{"formula": "BiMoO3", "sg": "R-3m", "xc": "ML-r²SCAN+rVV10", "estimated band gap [eV]": 0.00}
{"formula": "Fe8Al4C", "sg": "Pmm2", "case": "(0 1 2)-oriented surface", "xc": "ML-r2SCAN", "work function [eV]": 4.49}